Machine-learning estimates for real and hypothetical materials (not simulated directly):

Compound & Theory & Remark & Formation energy [eV per atom] \\
\hline
a-Zn25Sn9.6Si7.1O58.3 & ML-r²SCAN+rVV10 & a learned potential made the glass & -1.91 \\